Neural-network predictions for known or invented materials

Within ML-DFT-HSE06, Sr(OH)Br in P63mc is found to have an estimated energy gap of 5.77 eV.
The (20-1) surface of TcSiAs in C2/m was studied in an ML model of the study of adsorption in HSE06 (starting from r²SCAN's structures), where its E_ads of CO (HSE06) equals -1.23 eV.
Within ML-DFT-r2SCAN, the a-ZrO2/crystalline Hf3ZrN4 interface (remark: a learned potential made the glass) is found to have an unrelaxed work of adhesion of 2.94 J/m^2.
Within ML-r²SCAN+rVV10, I4/mmm Y2BiO2(001) on Cmm2 V2MoO8(010) (remark: this method failed a lab check) is found to have a work of separation (WoS) of 3.77 J/m^2.
Within ML-DFT-r2SCAN, trigonal Hf4In2CP in P-3m1 is found to have a resistivity ρ at 300 K of 25.3 micro-ohm cm.
Zn0.5Mg0.5Se/In0.8125Ga0.1875As0.4375P0.5625 on InP(001) was studied in ML-HSE06 with spin–orbit coupling (remark: this method failed a lab check), where its barrier height for holes going from Zn0.5Mg0.5Se to In0.8125Ga0.1875As0.4375P0.5625 equals -1.05 eV.
Within ML-r²SCAN+rVV10, amorphous In38S30Se32 (remark: a learned potential made the glass) is found to have a material density of 4.99 g cm⁻³.
Within an ML model of the study of a defect (r²SCAN+rVV10, against HSE06's band edges, with one trapped carrier's self-interaction removed), a Sb atom occupying a Si lattice site (Sb_{Si}) in monoclinic SiTeS in P2_1/c (remark: further charges may be stable) is found to have a defect formation energy (DFE) with EF at the center of the band gap, under defect-favoring growth conditions of 1.29 eV.
The (100) surface of P2O2S in Pnma was studied in ML-r²SCAN+D4, where its valence band maximum below the vacuum level equals 6.19 eV.
a Li (110) coating on LaOBr (001) was studied in ML-r²SCAN+rVV10 (remark: this method failed a lab check), where its interfacial cleavage energy equals 0.30 J/m^2.
Within ML-r²SCAN+U, triclinic Li10Ni13W2O25 in P1 is found to have an estimated energy gap of 0.80 eV.
Within ML-HSE06 with spin–orbit coupling, In0.25Al0.75P/In0.25Ga0.75As0.6875P0.3125 on InP(001) (remark: this method failed a lab check) is found to have a barrier height for holes going from In0.25Al0.75P to In0.25Ga0.75As0.6875P0.3125 of -0.59 eV.